At the ML-r2SCAN+rVV10 level, LiW2O2Br6 in bilayer form (remark: this method failed a lab check) shows a work of separation of 0.243 J/m². According to ML-r2SCAN with hybrid band edges, Si with an a-Be0.6La0.4O1.2 overlayer (remark: a learned potential made the glass; this method failed a lab check) has an electron barrier of 2.20 eV.